Crystal & Method & Remark & ε(0) \\
\hline
amorphous Nb62Ti38 oxide & ML-r²SCAN & a learned potential made the glass & 27.1 \\
non-crystalline H$_{0.49}$Si$_{0.44}$N$_{0.07}$ (ρ = 2.091 g/cm³) & ML-r²SCAN & a learned potential made the glass & 10.1 \\
amorphous Pd80Ga16Ti4 oxide & ML-r²SCAN & a learned potential made the glass & 15.3 \\
amorphous Ta69N31 oxide & ML-r²SCAN & a learned potential made the glass & 18.6 \\
non-crystalline Zr$_{0.55}$Si$_{0.34}$Ta$_{0.11}$O$_{2.055}$ & ML-r²SCAN & a learned potential made the glass & 13.9 \\
amorphous Zr78La17Al5 oxynitride with 41% N & ML-r²SCAN & a learned potential made the glass & 27.4 \\
non-crystalline La$_{0.89}$Y$_{0.11}$O$_{1.5}$ & ML-r²SCAN & a learned potential made the glass & 25.6 \\
non-crystalline Hf$_{0.78}$Ta$_{0.14}$Si$_{0.08}$O$_{2.07}$ & ML-r²SCAN & a learned potential made the glass & 17.5 \\
non-crystalline Si$_{0.55}$Mg$_{0.28}$Hf$_{0.17}$O$_{x}$N$_{y}$ (N/(N+O) = 0.11) & ML-r²SCAN & a learned potential made the glass & 8.3 \\
non-crystalline In$_{0.72}$Sn$_{0.14}$Mg$_{0.14}$O$_{1.5}$ & ML-r²SCAN & a learned potential made the glass & 15.3 \\
non-crystalline Te$_{0.89}$Al$_{0.11}$O$_{x}$N$_{y}$ (N/(N+O) = 0.59) & ML-r²SCAN & a learned potential made the glass & 20.5 \\
non-crystalline Zr$_{0.83}$Lu$_{0.17}$O$_{1.915}$ & ML-r²SCAN & a learned potential made the glass & 22.4 \\
non-crystalline Ga$_{31}$Ge$_{26}$Se$_{43}$ & ML-r²SCAN & a learned potential made the glass & 15.8 \\
amorphous La58H35Al7 oxide & ML-r²SCAN & a learned potential made the glass & 20.9 \\
non-crystalline As$_{7}$Mg$_{49}$Te$_{44}$ & ML-r²SCAN & a learned potential made the glass & 13.3 \\
non-crystalline Ge$_{0.61}$Ta$_{0.39}$O$_{2.195}$ & ML-r²SCAN & a learned potential made the glass & 10.1 \\
amorphous Ag51Se49 & ML-r²SCAN & a learned potential made the glass & 20.6 \\
non-crystalline Te$_{0.86}$Al$_{0.07}$Ti$_{0.07}$O$_{1.965}$ & ML-r²SCAN & a learned potential made the glass & 21.5 \\
amorphous Ge60Te40 & ML-r²SCAN & a learned potential made the glass & 28.7 \\
amorphous Zn42S41Hf17 oxide & ML-r²SCAN & a learned potential made the glass & 9.0 \\
non-crystalline Si$_{0.76}$Nb$_{0.24}$O$_{x}$N$_{y}$ (N/(N+O) = 0.63) & ML-r²SCAN & a learned potential made the glass & 10.7 \\
non-crystalline Sb$_{23}$Se$_{77}$ & ML-r²SCAN & a learned potential made the glass & 18.9 \\
non-crystalline La$_{0.56}$Ta$_{0.44}$O$_{1.94}$ & ML-r²SCAN & a learned potential made the glass & 21.6 \\
non-crystalline Ge$_{41}$In$_{17}$Sb$_{13}$Se$_{29}$ & ML-r²SCAN & a learned potential made the glass & 28.8 \\